* Cr₁₀Ga₃Mo₃N₁₈ (P6₃mc, no. 186): ML-r2SCAN enthalpy of formation -0.67 eV atom⁻¹
* BaZn₂(AsO₄)₂ (I4₁/a, no. 88): ML-r2SCAN static dielectric constant κ 10.2
* a-Al₀.₇Hf₀.₃O₁.₆₅ gate dielectric on Si: ML-r2SCAN with hybrid band edges (remark: a learned potential made the glass; this method failed a lab check) conduction band offset (insulator relative to the semiconductor) 1.61 eV
* Ba₆Gd₂Te₃O₁₈ (C2/c, no. 15): ML-r2SCAN average electron effective mass 0.60 m_0